# Output of a DFT surrogate for possibly hypothetical materials

Compound  Symmetry  System  Method  Remark  Result
R-3m Bi3Se4(0001) on Fm-3m K2Se(111)  -  -  ML-r²SCAN+rVV10 with HSE06 band edges  this method failed a lab check  electron Schottky barrier 2.51 eV
a-Na<sub>67</sub>Ni<sub>30</sub>N<sub>3</sub>  -  -  ML-r2SCAN meta-GGA  a learned potential made the glass  energy of formation 0.06 eV per atom
monolayer PtSe2 on In(101)  -  -  ML-r²SCAN+rVV10 with HSE06 band edges  this method failed a lab check  electron Schottky barrier 0.62 eV
Ca<sub>3</sub>LaTaV<sub>2</sub>WO<sub>12</sub>  P-1, triclinic  -  ML-r²SCAN+U  -  elastic shear modulus 82 GPa
platinum indium antimonide (Pt<sub>9</sub>InSb<sub>2</sub>)  P4/mmm, tetragonal  -  ML-r2SCAN meta-GGA  -  elastic shear modulus 47.9 GPa
Na<sub>4</sub>Y<sub>9</sub>Sn<sub>2</sub>IrRh<sub>2</sub>(013) surface  Pnma, orthorhombic  -  ML-RPBE  -  adsorption energy of OH calculated with the RPBE functional -2.23 eV
ReB<sub>2</sub>/N-terminated diamond(111) interface  -  -  ML-r²SCAN with HSE06 band edges  this method failed a lab check  electron Schottky barrier 1.22 eV
a-Al<sub>17</sub>Si<sub>10</sub>Sb<sub>46</sub>Te<sub>27</sub>  -  -  ML-r²SCAN+rVV10  a learned potential made the glass  energy of formation -0.08 eV per atom
BaCsPtInO2  P4/nmm  -  ML-r2SCAN meta-GGA  -  E<sub>form</sub> -1.51 eV per atom
Dy2CrO6  C2/c  -  ML-r2SCAN meta-GGA  -  m<sub>h</sub>* 2.76 m_0
Mg5Zn15Sn4Sb8  R-3m  -  ML-HSE06 hybrid DFT  -  estimated bandgap 0.04 eV
orthorhombic PtSi(100)/tetragonal Cu<sub>2</sub>CdSiTe<sub>4</sub>(110) contact  -  -  ML-r²SCAN+rVV10 with HSE06 band edges  this method failed a lab check  electron Schottky barrier 0.71 eV
lead titanium oxide (Pb<sub>2</sub>Ti<sub>3</sub>O<sub>8</sub>)  C2/m, monoclinic  point defect Nb<sub>Ti</sub>  ML-DD-RSH-CAM  further charges may be stable  (0/+) CTL above the VBM 2.69 eV
interface of K<sub>x</sub>Na<sub>1−x</sub>NbO<sub>3</sub> (x = 0.5) with BaSnO<sub>3</sub>, strained to K<sub>0.5</sub>Na<sub>0.5</sub>NbO<sub>3</sub> (001)  -  -  an ML model of a dielectric-dependent hybrid + spin-orbit coupling  this method failed a lab check  VBO (first layer relative to the second layer) 0.52 eV
Be<sub>11</sub>Al<sub>2</sub>Si<sub>11</sub>P<sub>24</sub>  P1, triclinic  Be diffusion via vacancies, ion charge: 3, path: the easiest  ML-r²SCAN+rVV10 on a learned potential's paths  -  diffusion barrier 2.31 eV
YMn6Co6B6  R-3m  -  ML-r2SCAN meta-GGA  -  electron-phonon resistivity at 300 K 75 uOhm cm
B<sub>6</sub>H<sub>6</sub>Se<sub>4</sub>O<sub>3</sub>Pb  P2<sub>1</sub>/c, monoclinic  -  ML-r²SCAN+rVV10  -  electron effective mass 0.94 m_0
Li<sub>2</sub>CdSiO<sub>4</sub>  Pnma, orthorhombic  -  ML-r²SCAN+U  -  elastic shear modulus 40.3 GPa
barium strontium mercury selenide (BaSrHgSe<sub>2</sub>)  P2<sub>1</sub>2<sub>1</sub>2, orthorhombic  -  ML-r2SCAN meta-GGA  -  m<sub>h</sub>* 0.90 m_0
MgSn5P3  Cmcm  P and Sn on each other's sites, charge: 0  ML-r2SCAN meta-GGA  -  close anti-site pair energy 0.83 eV
Y<sub>26</sub>Al<sub>3</sub>AsP<sub>3</sub>S<sub>16</sub>  R-3m, rhombohedral  -  ML-r2SCAN meta-GGA  -  estimated bandgap 0.00 eV
titanium nickel aluminum antimonide (Ti<sub>2</sub>Ni<sub>2</sub>AlSb)  P1, triclinic  300 K  ML-r2SCAN meta-GGA  -  κ<sub>L</sub> (isotopically pure) 12.5 W m-1 K-1
PdHf in contact with Al<sub>2</sub>O<sub>3</sub>  -  -  ML-r2SCAN meta-GGA  a learned potential made the glass  unrelaxed work of adhesion 2.74 J/m^2
IrS<sub>2</sub> (iridium(IV) sulfide)  P-3m1, trigonal  -  ML-r²SCAN+D4  -  compression modulus 68 GPa